Surrogate-model predictions

| Compound | Functional | Remark | Work of separation W_sep [J/m2] |
|---|---|---|---|
| Pbcn CaNb2O6(100) on P21/c LaTaO4(001) | ML-estimated r2SCAN+rVV10 | - | 1.61 |
| NdSe2 (100) [P2_1/c]/KTbS2 (10-14) [R-3m] | ML-estimated r2SCAN+rVV10 | - | 0.96 |
| Y2GeO5 (20-1) [C2/c]/ZnF2 (110) [P4_2/mnm] | ML-estimated r2SCAN+rVV10 | - | 1.21 |
| Tc (10-10) [P6_3/mmc]/YMg (110) [Pm-3m] | ML-estimated r2SCAN+rVV10 | - | 3.41 |
| Fm-3m PtIn2(111) on P63/m Sr3GaN3(0001) | ML-estimated r2SCAN+rVV10 | this method failed a lab check: work of separation | 1.64 |
| Fm-3m Cs2PtCl6(100) on C2221 Y3TaO7(010) | ML-estimated r2SCAN+rVV10 | - | 0.56 |
| Co2FeAl (110) [Fm-3m]/YPt3 (111) [Pm-3m] | ML-estimated r2SCAN+rVV10 | - | 3.56 |
| I41md NbAs(103) on R-3m RbYS2(0001) | ML-estimated r2SCAN+rVV10 | this method failed a lab check: work of separation | 0.32 |
| I41/amd Sn(110) on P-3m1 PtSe2(0001) | ML-estimated r2SCAN+rVV10 | - | 0.53 |
| BaMoO3 (110) [Pm-3m]/CuAlS2 (101) [I-42d] | ML-estimated r2SCAN+rVV10 | this method failed a lab check: work of separation | 1.58 |
| ZrC (100) [Fm-3m]/Pd7Se4 (110) [P2_12_12] | ML-estimated r2SCAN+rVV10 | - | 2.02 |
| ScSi (010) [Cmcm]/ScS (100) [Fm-3m] | ML-estimated r2SCAN+rVV10 | - | 0.96 |